Estimates, from a fitted model

For each compound: ML-estimated highest Raman-active frequency [wavenumbers]; ML-estimated Debye temperature [K]; ML-estimated incompressibility [GPa]
NiN2: 1100, 632, 208
CuH4Pb2Br2O4: 3100, 201, 28.9
GdSb3S9: 410, 237, 33.5
MgSb2: 250, 208, 34.5
Zr0.9Cu0.1Br2.87: 280, 154, 16.5
NiMnNd2O6: 640, 426, 170
MnBa2SO6: 1000, 362, 91
Cr2YKO8: 960, 342, 59
FePdS2: 390, 278, 80
WBa4N4O: 980, 222, 64
InGeSb3: 220, 181, 43.1
K0.06Na1.94MgSiO4: 970, 536, 74
Nb3O8: 910, 424, 120
ScSBr: 360, 240, 25.5
ZrSn: 220, 294, 105
Ga6Zn2Se2S9: 380, 306, 51
Nd3Bi5O12: 630, 279, 71
Ba6N6OW2 (R-3, rhombohedral): 910, 214, 63
CuFe4Nd2O10: 720, 444, 151
Lu8O: 280, 192, 63
Mg2SrAs2 (I4/mmm, tetragonal): 270, 346, 48.5
LuBr2: 200, 152, 21.8
YbRu2Ge1.4Bi0.6: 290, 224, 121
Co2Ge5: 310, 404, 132
ZnCsCO3F: 1500, 283, 45.6
AgTa2LaO7: 900, 367, 133
KV2O4 (Fd-3m): 710, 462, 118
NbCoNdO (P4/nmm, tetragonal): 500, 298, 125
LuAgSe2: 180, 192, 58
CsZnCl3 (P6522): 320, 153, 13.7
Lu1.94Sc0.06O3 (Ia-3, cubic): 630, 391, 158
Y2Pb2O7: 680, 407, 163